Estimates, from a fitted model

Table. ML-estimated lattice parameter [Å].
hexagonal Zr0.69Ti0.31 (P6/mmm, No. 191) | 5.317
Fm-3m Mg1.82Ni0.18Ge | 8.44
cubic Li0.8Mg0.2Al (Fd-3m, No. 227) | 7.80
tetragonal europium oxyfluoride (P4/nmm, No. 129) | 4.222
cubic Ti0.5Si0.5N (Fm-3m, No. 225) | 4.311
tetragonal CeCo11Cu (I4/mmm, No. 139) | 6.72
cubic Sr2ZnSeO6 (Fm-3m, No. 225) | 6.70
tetragonal BaPrMn0.95Cu0.05SnO5.15 (P4/mmm, No. 123) | 4.481
cubic Ho0.97V0.03N0.85O0.12 (Fm-3m, No. 225) | 6.75
P4322 Sn2VH4F13 | 7.33
tetragonal GaH9C3 (P4_2/n, No. 86) | 12.00
rhombohedral DyRh3Al9 (R32, No. 155) | 8.28
hexagonal GeNi6Ta3 (P6_322, No. 182) | 6.84
cubic NaBr0.25Cl0.75 (Fm-3m, No. 225) | 5.894
hexagonal SmCdPd (P-62m, No. 189) | 7.60
P6222 Mo0.2Nb0.2Ta0.2Zr0.14Ti0.06W0.2Si2 | 4.873